Rough figures, taken from calculations and perturbed at random.

We consider Li diffusing interstitially in bulk 2H-WS2 (No. 194, q=+1), for which the approximate HSE06 hybrid DFT migration barrier (within the (0 0 1) plane) is about 0.2 eV.
The value we adopt for the approximate HSE06 hybrid DFT migration barrier (along [0 0 1]) of Mo migration by the interstitial mechanism in Si2N2O (Cmc21, orthorhombic, charge +2, unpaired electrons: 4) is about 0.24 eV.
As for H diffusing interstitially in bulk 2H-MoS2 (No. 194, q=+1), the migration barrier (within the (0 0 1) plane) with approximate HSE06 hybrid DFT comes out at 0.6 eV.
For the migration barrier (within the (1 0 0) plane) for the F–vacancy pair moving on the O sublattice in monoclinic ZrO2 (No. 14, q=+1), the approximate HSE06 hybrid DFT value is 3.0 eV.
